Estimates for ideal, clean interfaces

ML-predicted r2SCAN+rVV10 gives LaCuOS(001) on top of YNiBi(100) a separation work of 1.71 J m⁻². ML-predicted r2SCAN+rVV10 predicts that Fm-3m Ir2P(111) on P63/mmc Ti(0001) has a separation work of 5.29 J m⁻². ML-predicted r2SCAN+rVV10 predicts that WC(10-11) on top of Y4C5(010) has a separation work of 4.59 J m⁻². ML-predicted r2SCAN+rVV10 gives Ti3AlN(110) on top of KZnF3(100) (remark: this method failed a lab check: work of separation) a separation work of 2.52 J m⁻². ML-predicted r2SCAN+rVV10 gives PaIr3(100) on top of InSb(100) (remark: this method failed a lab check: work of separation) a separation work of 3.32 J m⁻². ML-predicted r2SCAN+rVV10 predicts that Fm-3m Al(111) on Pm-3m LiTl(110) has a separation work of 1.26 J m⁻². ML-predicted r2SCAN+rVV10 gives AgInS2(101) on top of GaSb(100) a separation work of 0.81 J m⁻². ML-predicted r2SCAN+rVV10 gives Pm-3m YPt3(110) on P42/mnm RuIn3(101) (remark: this method failed a lab check: work of separation) a separation work of 3.36 J m⁻². ML-predicted r2SCAN+rVV10 gives YGe(001) on top of CoPt(001) a separation work of 3.3 J m⁻². ML-predicted r2SCAN+rVV10 predicts that MgSiAs2(100) on top of rhombohedral Al2O3(11-23) has a separation work of 1.81 J m⁻². ML-predicted r2SCAN+rVV10 gives AuSn(10-11) on top of PdTe(10-10) a separation work of 1.02 J m⁻². ML-predicted r2SCAN+rVV10 predicts that NbB2(0001) on top of Zr3O(11-23) has a separation work of 5.53 J m⁻². ML-predicted r2SCAN+rVV10 gives P-6m2 MoC(11-20) on P63/mmc WB2(10-12) a separation work of 3.54 J m⁻². ML-predicted r2SCAN+rVV10 gives P21/c NdSe2(100) on F-43m InAs(100) a separation work of 0.83 J m⁻². ML-predicted r2SCAN+rVV10 predicts that P-62m Pd2Si(0001) on Fm-3m PtSn2(110) has a separation work of 2.15 J m⁻². ML-predicted r2SCAN+rVV10 predicts that YB2(10-10) on top of Ni2Si(001) has a separation work of 4.81 J m⁻².